At the ML-r2SCAN+rVV10 level, Ba3As2P (space group P-62m) shows a F_vib(600 K) of -215 meV/atom.
At the ML-DFT (r2SCAN) level, FrNa5CO3F4 (space group R-3c) shows a F_vib(600 K) of -91 meV/atom.
At the ML-DFT (r2SCAN) level, ScGaRu (space group Pnma) shows a F_vib(600 K) of -148 meV/atom.
According to ML-r2SCAN+U, Na5MnCu3Au3F23 (space group R3) has a F_vib(600 K) of -109 meV/atom.
At the ML-r2SCAN+rVV10 level, BaNa5MnSb3 (space group P4/nmm) shows a F_vib(600 K) of -211 meV/atom.
According to ML-r2SCAN+rVV10, SrAgAs (space group P63/mmc) has a F_vib(600 K) of -216 meV/atom.
At the ML-DFT (r2SCAN) level, LaGaOS2 (space group Pca21) shows a F_vib(600 K) of -113 meV/atom.
At the ML-r2SCAN+rVV10 level, TlScSiS4 (space group P21) shows a F_vib(600 K) of -137 meV/atom.
At the ML-r2SCAN+U level, Y3(LaS3)2Cl3 (space group P63/m) shows a F_vib(600 K) of -147 meV/atom.
At the ML-DFT (r2SCAN) level, EuAg2TaSeS3 (space group P1) shows a F_vib(600 K) of -199 meV/atom.
According to ML-DFT (r2SCAN), NaBrF4 (space group I4/mcm) has a F_vib(600 K) of -117 meV/atom.
According to ML-DFT (r2SCAN), SrAuAs (space group P-6m2) has a F_vib(600 K) of -227 meV/atom.
According to ML-DFT (r2SCAN), LiReO4 (space group I41/a) has a F_vib(600 K) of -51 meV/atom.
At the ML-DFT (r2SCAN) level, CsGaO2 (space group Fd-3m) shows a F_vib(600 K) of -118 meV/atom.
At the ML-DFT (r2SCAN) level, Cu3Co (space group Fm-3m) shows a F_vib(600 K) of -138 meV/atom.
At the ML-DFT (r2SCAN) level, ZnMnAgS4 (space group Imma) shows a F_vib(600 K) of -139 meV/atom.
At the ML-r2SCAN+rVV10 level, CdTe (space group F-43m) shows a F_vib(600 K) of -249 meV/atom.
At the ML-r2SCAN+U+rVV10 level, AgF4 (space group C2/c) shows a F_vib(600 K) of -107 meV/atom.
According to ML-r2SCAN+rVV10, AgHg2InTe4 (space group I-42m) has a F_vib(600 K) of -270 meV/atom.
At the ML-DFT (r2SCAN) level, TiCoBi (space group F-43m) shows a F_vib(600 K) of -143 meV/atom.
At the ML-DFT (r2SCAN) level, LiYP4O12 (space group C2/c) shows a F_vib(600 K) of 9 meV/atom.
At the ML-r2SCAN+rVV10 level, RbGaCl4 (space group Pnma) shows a F_vib(600 K) of -207 meV/atom.
According to ML-r2SCAN+rVV10, CdMn3Te4 (space group R3) has a F_vib(600 K) of -223 meV/atom.
According to ML-DFT (r2SCAN), CuZnNbO4 (space group Cmcm) has a F_vib(600 K) of -84 meV/atom.
According to ML-r2SCAN+rVV10, Te10Se3 (space group R-3m) has a F_vib(600 K) of -248 meV/atom.
According to ML-DFT (r2SCAN), Sc4GeTe3 (space group I4/mmm) has a F_vib(600 K) of -175 meV/atom.
At the ML-DFT (r2SCAN) level, MgAl2Te3S (space group P-1) shows a F_vib(600 K) of -159 meV/atom.
At the ML-DFT (r2SCAN) level, BaSrMgS2O7 (space group P21) shows a F_vib(600 K) of -58 meV/atom.
At the ML-DFT (r2SCAN) level, BaSc2MgO5 (space group I4/mcm) shows a F_vib(600 K) of -55 meV/atom.
According to ML-r2SCAN+U+rVV10, MgCu2F12 (space group P-1) has a F_vib(600 K) of -66 meV/atom.
At the ML-DFT (r2SCAN) level, Tb2Pd(SeO4)2(TeO3)2 (space group P-1) shows a F_vib(600 K) of -59 meV/atom.
At the ML-DFT (r2SCAN) level, Ti3Sn (space group P3) shows a F_vib(600 K) of -139 meV/atom.